Values estimated by a neural network for known or invented materials (not calculations).

an ML model of the study of adsorption in HSE06+D4 (starting from r2SCAN's structures) predicts that Ir4CaP3(100) surface (space group Pnma) has an adsorption energy of OH by HSE06+D4 of -1.04 eV.
ML-r2SCAN predicts that the ZrNi2Si2/Si(111) interface, with Al segregated at the interface has an interface energy of 0.88 J/m².
ML-LDA predicts that PdFeSb (space group Pmna) has a bulk modulus of 146 GPa.
ML-r2SCAN gives a neutral missing vanadium atom in Mo4V5 (space group I4/mmm) (V-rich conditions) a formation energy of 3.10 eV.